| compound | symmetry | functional | plasma frequency [eV] |
|---|---|---|---|
| Ga2GePd8 | C2/m, no. 12 | ML-r2SCAN meta-GGA | 4.79 |
| Ca2InSb2Sn10Zn | Fm-3m, no. 225 | ML-r2SCAN meta-GGA | 3.78 |
| CuRh4V | Cmmm, no. 65 | ML-r2SCAN meta-GGA | 4.68 |
| AgIn4La2Pt3 | P-4m2, no. 115 | ML-r2SCAN meta-GGA | 4.25 |
| AgAl4Si | P6/mmm, no. 191 | ML-r2SCAN meta-GGA | 8.52 |
| CoRh2Ca4 | C2/m | ML-r2SCAN meta-GGA | 2.33 |
| CHf3Si | Cmcm, no. 63 | ML-r2SCAN meta-GGA | 4.02 |
| Ga2Ni5Sr | Immm, no. 71 | ML-r2SCAN meta-GGA | 3.80 |